Calculated results with some random noise added

formula & symmetry & system & functional & remark & result \\
\hline
baddeleyite-type hafnium(IV) oxide & - & Mg–S complex (Mg$_{Hf}$–S$_{O}$) & approximate HSE06 & - & E$_{bind}$ (isolated defects minus complex) for (Mg$_{Hf}$-S$_{O}$)$^{2-}$ formed from Mg$_{Hf}^{2-}$ + S$_{O}^{0}$ 1.07 eV \\
wurtzite GaN & P63mc & Fe on Ga's site next to O on N's site & approximate HSE06 & - & E$_{bind}$ (isolated defects minus complex) for (Fe$_{Ga}$-O$_{N}$)$^{+}$ formed from Fe$_{Ga}^{0}$ + O$_{N}^{+}$ 0.35 eV \\
α-quartz silicon(IV) oxide & #154 & F–Mg complex (F$_{O}$–Mg$_{Si}$) & approximate HSE06 & the host may rearrange around F_O–Mg_Si(+1); the host may rearrange around Mg_Si(0) & E$_{bind}$ (isolated defects minus complex) for (F$_{O}$-Mg$_{Si}$)$^{+}$ formed from F$_{O}^{+}$ + Mg$_{Si}^{0}$ 1.81 eV \\
4H-SiC & P63mc & Cl on C's site next to interstitial C & approximate HSE06 & Cl_C–C_i(0) has rearranged away from the named sites & E$_{bind}$ (isolated defects minus complex) for neutral defects 4.28 eV \\
α-Al2O3 & R-3c & Hf on Al's site next to Zn on Al's site & approximate HSE06 & - & E$_{bind}$ (isolated defects minus complex) for (Hf$_{Al}$-Zn$_{Al}$)$^{+}$ formed from Hf$_{Al}^{+}$ + Zn$_{Al}^{0}$ 0.44 eV \\
Si (elemental silicon) & - & Au–N complex (Au$_{Si}$–N$_{Si}$) & approximate HSE06 & - & E$_{bind}$ (isolated defects minus complex) for E$_{F}$ at the CBM 1.36 eV \\